Estimates, from a fitted model

# ML-estimated refraction index; ML-estimated room-temperature thermal conductivity [W/m·K]
SrCu$_2$Ag$_3$F$_9$, 1.7, 0.79
CoFeO$_3$, 2.9, 11
NH14AuC4S8Cl2, 2.0, 1.3
BaSe$_{0.87}$S$_{0.13}$, 2.3, 3.0
LaSeCoO$_2$, 2.6, 2.7
BrN, 1.9, 2.0
Sc$_3$Ga$_5$O$_{12}$, 2.0, 8
FeH$_2$CClO$_3$, 1.7, 2.2
lutetium scandate, 2.1, 3.3
KGd(WS$_4$)$_2$, 2.6, 1.5
Al$_{1.1}$Ga$_{0.9}$O$_3$, 1.8, 11
Hg$_{0.87}$Cd$_{0.13}$Te, 3.1, 0.9
Sr$_2$Tm$_3$As$_3$O$_{14}$, 1.8, 2.1
Ba$_4$SrNb$_4$S$_{15}$, 2.9, 0.60
KBaCl$_3$, 1.6, 1.2
arsenic trifluoride, 1.5, 1.3
dolomite-type SrMg(CO$_3$)$_2$, 1.6, 3.3
BaAgSCl, 2.2, 0.74
TlSrFeS$_4$, 2.6, 1.2
K$_2$NaErF$_6$, 1.4, 2.0
Rb$_2$CrS$_4$, 2.2, 1.1
Cs$_{0.25}$K$_{0.75}$NiCl$_3$ (#194), 1.7, 1.0
Co2Ge3O12Zn3, 2.0, 4.0
Nd$_3$La$_5$O$_{12}$ (#230), 2.0, 2.7